Values estimated by a neural network for known or invented materials (not simulated directly).

We ran ML-r²SCAN+U on V2Ti2O7 (P1) and found that its effective mass of electrons is 7.0 mₑ.
When GeHf2O6 (C2) is calculated with ML-r²SCAN+rVV10, without spin-orbit coupling, over all directions, the effective mass of electrons is 1.11 mₑ.
When RbLiGa2H8 (R-3) is calculated with ML-DFT-r2SCAN, the effective mass of electrons is 0.65 mₑ.
When Cs3K9Br13 (P-1) is calculated with ML-r²SCAN+rVV10, the effective mass of electrons is 3.5 mₑ.
When SnTi2Ca4GeO12 (Pm) is calculated with ML-DFT-r2SCAN, the effective mass of electrons is 1.51 mₑ.
When LiNaP2O6 (C2/c) is calculated with ML-DFT-r2SCAN, the effective mass of electrons is 0.55 mₑ.
We ran ML-DFT-r2SCAN on FrSbUO6 (Imma) and found that its effective mass of electrons is 19.2 mₑ.
When AuRaO2 (C2/m) is calculated with ML-r²SCAN, without spin-orbit coupling, over all directions, the effective mass of electrons is 0.98 mₑ.
When Cr15H12Cl6OZrS2 (P-1) is calculated with ML-r²SCAN+rVV10, the effective mass of electrons is 6.0 mₑ.
When SrMg2P2 (Ibca) is calculated with ML-DFT-r2SCAN, the effective mass of electrons is 0.41 mₑ.
When Cu2LaNaF8 (P-1) is calculated with ML-DFT-r2SCAN, the effective mass of electrons is 21.8 mₑ.
When ScBi2Na3Te6 (C2/m) is calculated with ML-r²SCAN+rVV10, the effective mass of electrons is 0.82 mₑ.
When Ag2Ni3Cu3Na2F16 (P21) is calculated with ML-r²SCAN+U, the effective mass of electrons is 15.3 mₑ.
We ran ML-r²SCAN+rVV10 on NaCs2SbBr6 (Fm-3m) and found that its effective mass of electrons is 0.51 mₑ.
We ran ML-r²SCAN+rVV10 on Te12H10BrI3Y2S (P-1) and found that its effective mass of electrons is 0.77 mₑ.
When BaCrReO6 (P312) is calculated with ML-r²SCAN+U, the effective mass of electrons is 2.65 mₑ.